Estimated by a model fitted to DFT

{"compound": "B2 ThTe (100)/rhombohedral RbErS2 (10-11)", "method": "estimated r2SCAN+rVV10", "remark": "this method failed a lab check: work of separation", "work of interfacial separation [J/m^2]": 1.35}
{"compound": "R-3m LiRhO2(10-14) on I-42m Cu2CdSiTe4(001)", "method": "estimated r2SCAN+rVV10", "work of interfacial separation [J/m^2]": 0.91}
{"compound": "CuZn (110) on top of antifluorite-type Li2O (110)", "method": "estimated r2SCAN+rVV10", "remark": "this method failed a lab check: a work of adhesion's change between two substrates", "work of separation (WoS) [J/m^2]": 1.06}
{"compound": "Cd (0001) on top of Si-terminated A15-type V3Si (111)", "method": "estimated r2SCAN+rVV10", "remark": "this method has passed no lab check, and failed one on pairs that react", "work of separation (WoS) [J/m^2]": 1.79}
{"compound": "cubic HfN (100)/hexagonal Sc5Si3 (10-10)", "method": "estimated r2SCAN+rVV10", "work of interfacial separation [J/m^2]": 2.42}
{"compound": "orthorhombic Y4C5 (010)/bct In (110)", "method": "estimated r2SCAN+rVV10", "work of interfacial separation [J/m^2]": 1.7}
{"compound": "tetragonal KN3 (112)/cubic NaCl (100)", "method": "estimated r2SCAN+rVV10", "work of interfacial separation [J/m^2]": 0.26}
{"compound": "Pb (111) on top of N-terminated TaN (11−21) (ε-TaN type)", "method": "estimated r2SCAN+rVV10", "remark": "this method has passed no lab check, and failed one on pairs that react", "work of separation (WoS) [J/m^2]": 1.27}